Estimated by a model fitted to DFT

When the O_Si-Sc_Si pair in 4H-SiC in P63mc is calculated with surrogate HSE06 (remark: shallow levels aren't counted), the ε(0/-1) referenced to the valence band edge is 1.66 eV.

We ran ML-estimated HSE06 on Si at a site normally held by N with Sr at a site normally held by Al as its nearest neighbour in wurtzite AlN and found that its pair binding energy at total charge -1 is 0.45 eV.

When vacancy-mediated Au diffusion in Si in Fd-3m (diamond-cubic, on Si's site, paired with a vacancy of Si, charge 0) is calculated with surrogate r2SCAN, the migration barrier is 1.26 eV.

We ran ML-predicted r2SCAN on mobile interstitial Zr [+4] in SiO2 in P3221 (α-quartz) and found that its long-range migration barrier is 1.01 eV.

When a complex of substitutional zinc on the aluminum sublattice and a V_Al vacancy in theta-Al2O3 is calculated with surrogate HSE06, the pair binding energy for a Fermi level at mid-gap is -1.31 eV.

When Ga at an interstitial site and a single Na atom replacing Ga side by side in wurtzite GaN is calculated with estimated HSE06, the neutral binding energy is 7.15 eV.

When interstitial Sb atoms carrying total charge +5 in GeO2 (α-quartz) is calculated with ML-predicted HSE06, the migration barrier is 1.75 eV.

We ran estimated HSE06 on substitutional carbon on the oxygen sublattice paired with calcium in place of one indium atom in bixbyite In2O3 and found that its binding energy (positive if they attract) (C_O(+6) + Ca_In(-1) → C_O–Ca_In(+5)) is 3.18 eV.